C4 Ta3 Zr1 in Cmmm, No. 65; ML-r2SCAN; αs (opaque sample): 37.8 %
Ca1 Ir1 O6 Zn2 in C2/c, No. 15; ML-r²SCAN shifted to the HSE06 gap; α_direct at λ = 589 nm: 12.4 per μm
Ra1 S5 Sn2 in Fd-3m, No. 227; ML-r2SCAN; Young's modulus (Y): 58 GPa
Ag3 Bi2 Sr2 in Cmcm, No. 63; ML-r2SCAN; R at λ = 650 nm: 45.8 %
Cu2 P2 Sn1 in P-3m1, No. 164; ML-r2SCAN; estimated fundamental gap including spin–orbit effects: 0.00 eV
Cs3 F7 Mn1 in P4/mbm, No. 127; ML-r²SCAN+U and HSE06; maximum polar LO phonon wavenumber: 655 cm-1
Sr2Pt2Sc in Immm; ML-r2SCAN; Young's modulus (Y): 69 GPa
Pd1 Rh2 Zr3 in P4mm, No. 99; ML-r2SCAN; αs (opaque sample): 42.5 %
Bi4 S3 Se3 in Cm, No. 8; ML-r²SCAN+rVV10; density of states effective mass for electrons: 0.31 m_0
C14H8Se2 in P21/c, No. 14; ML-r²SCAN + SOC; r2SCAN gap with SOC: 2.65 eV
Th3N4(0001) (R-3m)/PbBrF(001) (P4/nmm) heterostructure; ML-r²SCAN+rVV10 with HSE06 band edges; conduction band step from PbBrF to Th3N4: 1.58 eV
Au5 In1 Sr1 in I-4m2, No. 119; ML-r2SCAN; second-order elastic constant C13: 81 GPa